Estimates, from a fitted model

Slide 4: In$_{0.05}$Sb$_{1.95}$Te$_{3}$ at a glance
ML-estimated band gap: 0.32 electron volts

As$_{2}$O$_{13}$STe$_{3}$ shows an ML-estimated static dielectric constant of around 11.9.

Rb$_{4}$W(SbSe$_{3}$)$_{4}$ possesses an ML-estimated forbidden gap of 0.22 eV.

Sample: Ba$_{4}$KRu$_{3}$O$_{12}$. Known ML-estimated volume per atom: 15.74 Å³.

# room-temperature ML-estimated atomic volume for Rb$_{6}$Na$_{3}$Mn$_{3}$Sb$_{3}$As$_{2}$
value = '31.3 Å³ per atom'

For the model, Ba3Ga4O9 gets an ML-estimated optical dielectric constant of 2.99.

trichloroamine (NCl$_{3}$) sample notes — ML-estimated electronic permittivity should be 3.25.

Answer: the room-temperature ML-estimated lattice thermal conductivity of Pr$_{0.9}$Ru$_{4}$Sb$_{11.4}$P$_{0.6}$ is 1.78 W m⁻¹ K⁻¹.

ML-estimated smallest direct gap (Rb$_{2}$S$_{3}$Zr): 3.4 eV

In Mn$_{0.42}$Fe$_{0.58}$CO$_{3}$, ML-estimated highest optical phonon frequency is 1555 cm⁻¹.

Among its properties, NaCdF$_{3}$ has an ML-estimated elastic constant C12 of 42.0 GPa.

Recall: the ML-estimated bulk modulus K of Dy$_{3}$GaSe$_{6}$ (Cmc2$_{1}$, No. 36) is 79 GPa.